Rough figures, taken from calculations and perturbed at random

| compound | system | method | result |
|---|---|---|---|
| polar orthorhombic HfO2 | Sr_Hf-Y_Hf complex | approximate HSE06 | binding energy when E_F lies at the conduction band's bottom 0.11 eV |
| 4H-SiC | nearest-neighbour configuration of substitutional Ga on the Si site and an interstitial O atom | approximate HSE06 | pair binding energy for a Fermi level at the conduction band's bottom -0.75 eV |